Machine-learning estimates for possibly hypothetical materials (not simulated directly):

Rh4Ni31Na2O42 (space group R-3) by ML-r²SCAN+U -> formation energy per atom -1.17 eV per atom
V3HfN4 (space group Pm-3m) by ML-r²SCAN+rVV10 -> formation energy per atom -1.42 eV per atom